Machine-learning estimates for materials that may not exist

the sodium yttrium hafnium sulfide Na2Y2HfS6 (No. 12) was studied in ML-DFT (r2SCAN), where its static dielectric constant equals 14.4.